In place of calculations or measurements, all entries below give a machine-learned model's estimate of what the named method would yield. Some random noise has been added.

The ML-estimated r2SCAN value of the impurity-modified work of separation for a layer of Cd(0001) on a substrate of lithium niobate-type LiNbO3(11-20) with 1 ML of Al sandwiched between them (remark: not checked against measurements) is about 0.9 J/m2.
The value we adopt for the ML-estimated r2SCAN+rVV10 separation energy per unit area (after relaxation, impurity kept on the side that minimizes the energy) of a film of In(101) on fluorite-type BaF2(111) with H at an areal density of 6.1 nm^-2 at the interface (remark: this method failed a lab check: a work of adhesion's change between two substrates) is 0.42 J/m².
For the Os(0001)/delafossite-type PdCoO2(01-12) stack with 10.2 F atoms per square nanometre between the layers (remark: not checked against measurements), the ML-estimated r2SCAN separation energy per unit area (after relaxation, impurity kept on the side that minimizes the energy) is 0.8 J/m².
Based on ML-estimated r2SCAN+rVV10, the relaxed work of separation (cost per unit area of detaching the film, with the impurity on the more favourable face) for Li(110)/TaN-ended Ta2N(-12-11) (ε-Fe2N structure) with H at a coverage of 1 ML between film and substrate (remark: this method has passed no lab check, and failed one on pairs that react) is estimated at 2.0 J/m².
When Bi(0001) deposited over 9.9 H atoms per square nanometre on GaN(10-10) (wurtzite structure) (remark: not checked against measurements) is treated with ML-estimated r2SCAN, the relaxed film-substrate work of separation is 0.01 J/m2.
Next is an interface holding an amount of O equivalent to 0.50 ML between Cu(111) and WO3(010) (monoclinic tungsten trioxide structure) (remark: not checked against measurements), where ML-estimated r2SCAN puts the relaxed film-substrate work of separation at 0.0 J/m2.
For a system consisting of the Pt(001)/rock salt-type MgO(110) boundary decorated with C at a dose of 2.0e14 cm^-2 (remark: this method failed a lab check: a work of adhesion's change between two substrates), the ML-estimated r2SCAN+rVV10 work of separation is about 2.26 J/m2.
The ML-estimated r2SCAN+rVV10 functional places the work of separation after relaxation for the Cr(110)/bixbyite-type Y2O3(110) boundary decorated with 1.1e15 C atoms per square centimetre (remark: this method failed a lab check: a work of adhesion's change between two substrates) at 1.1 J/m2.
The ML-estimated r2SCAN+rVV10 result for the relaxed adhesion energy (work per area to split the interface, minimized over which surface keeps the impurity) of In(101) in contact with rock salt-type HfN(001) across an interface containing B at 1.17 monolayer coverage (remark: this method has passed no lab check, and failed one on pairs that react) is 2.1 J/m².
The work of separation (relaxed, with the impurity staying on whichever surface gives the lower energy) that ML-estimated r2SCAN assigns to CuAu(101) on tetragonal zirconia-type ZrO2(001) with 1.2e15 atoms/cm² of B where the two meet (remark: not checked against measurements) is 1.23 J/m2.
